Properties predicted by machine learning for real and hypothetical materials.

## Pmn21 Cu2ZnSiS4(110) on I222 Ag2BaSnSe4(010)
ML-r2SCAN+rVV10 results
remark: this method failed a lab check
work of interfacial separation: 0.4 J m-2

## Sb-S-Ga-Ge glass (18 at.% S, 15 at.% Ga and 8 at.% Ge, balance Sb)
ML-r2SCAN+rVV10 results
remark: a learned potential made the glass
ΔEf: -0.1 eV/atom

## MoSeS (P6_3mc), I at the Se position
ML-r2SCAN+rVV10 with HSE06 band edges results
remark: further charges may be stable
(0/-) thermodynamic transition level above the valence band edge: 1.4 eV

## HfCdIn5Te8S5 (R-3)
ML-r2SCAN results
shear elastic modulus: 12 GPa